Surrogate-model predictions

Formula	Space group	Case	Method	Remark	Result
zinc-blende SiGe	F-43m	B on Ge's site next to P on Si's site, an ordered alloy	ML-HSE06	-	binding energy (positive if they attract) (B_Ge(-1) + P_Si(+1) → B_Ge–P_Si(0)) 0.23 eV
beta-silicon nitride	P6_3/m, hexagonal	pair made of a C substitutional on N and an Y substitutional on Si	surrogate HSE06	shallow levels aren't counted	transition level above valence band (-1/-2) 3.13 eV
2H-molybdenum disulphide	-	pair made of a F substitutional on S and the C interstitial	ML-predicted HSE06	-	binding energy (positive if they attract) (between neutral defects) 1.63 eV
Si (silicon)	-	pair made of Au on a lattice site and Pt on a lattice site	ML-estimated HSE06	-	binding energy (positive if they attract) (Au_Si(-1) + Pt_Si(0) → Au_Si–Pt_Si(-1)) 1.59 eV